Rough figures, taken from calculations and perturbed at random

| compound | symmetry | case | functional | remark | result |
|---|---|---|---|---|---|
| SiO2 | P3221 | +1 state of N_O + V_O complex, α-quartz | approximate HSE06 | r2SCAN's barrier changed by -0.33 eV from the smaller supercell to the larger, so it may not be converged in the cell's size; In r2SCAN a form with the empty site further from the guest, or the host further rearranged, lies up to 1.1 eV below the lowest compact form; The r2SCAN search in 72 sites also met a path whose top is at only about 3.4 eV | migration energy (in all three dimensions) 3.83 eV |
| GeO2 | P42/mnm | migration of interstitial calcium, rutile, charge +2 | approximate r2SCAN | - | migration enthalpy (along [0 0 1]) 0.41 eV |
| Pt | - | In_Pt + V_Pt complex, fcc | approximate r2SCAN | - | kinetic barrier to long-range diffusion (in all three dimensions) 1.28 eV |
| Ta | Im-3m | Mg hopping via vacancies, bcc, on Ta's site, paired with a vacancy of Ta | approximate r2SCAN | - | kinetic barrier to long-range diffusion (in all three dimensions) 1.34 eV |
| zinc-blende ZnTe | - | P substituting Te and migrating via a Te vacancy, q = -1 | approximate r2SCAN | - | kinetic barrier to long-range diffusion (in all three dimensions) 2.43 eV |
| BN | - | diffusing Fe interstitials [0], hexagonal, unpaired electrons: 2 | approximate r2SCAN | - | kinetic barrier to long-range diffusion (within the (0 0 1) plane) 0.69 eV |
| SrTiO3 | - | mobile interstitial Cu in charge state +2, tetragonal, unpaired electrons: 1 | approximate HSE06 | - | hopping barrier for long-range diffusion (in all three dimensions) 2.33 eV |
| SiC | F-43m | H in interstitial configuration [+1], 3C | approximate r2SCAN | - | energy barrier for diffusion (excluding formation) (in all three dimensions) 0.23 eV |
| ZrO2 | P21/c | Li migration by the interstitial mechanism, monoclinic, charge +1 | approximate HSE06 | - | rate-limiting migration barrier (within the (1 0 0) plane) 1.4 eV |
| θ-Al2O3 | - | interstitially diffusing Mg carrying total charge +2 | approximate HSE06 | - | activation energy for migration (along [0 1 0]) 0.75 eV |
| Si2N2O | Cmc21 | -1 state of As_int, orthorhombic | approximate r2SCAN | - | diffusion barrier (along [0 0 1]) 0.65 eV |
| ZnSe | - | Cr on interstitial sites with charge +2, zinc-blende, unpaired electrons: 4 | approximate r2SCAN | - | long-range migration barrier (in all three dimensions) 0.46 eV |
| AlAs | F-43m | interstitial Cr diffusion, zinc-blende, charge +1, unpaired electrons: 5 | approximate HSE06 | - | activation energy for migration (in all three dimensions) 0.71 eV |
| Ga2O3 | C2/m | Al on interstitial sites carrying total charge +3, β-phase | approximate r2SCAN | - | hopping barrier for long-range diffusion (along [0 0 1]) 0.98 eV |
| HfO2 | - | Cr interstitial carrying total charge 0, polar orthorhombic, unpaired electrons: 2 | approximate r2SCAN | If the spin changes on the way, to 4 unpaired electrons, the barrier in r2SCAN could be as low as 1.75 eV; If the spin changes on the way, to 4 unpaired electrons, the barrier in HSE06 could be as low as 1.60 eV | migration barrier (along [0 0 1]) 2.09 eV |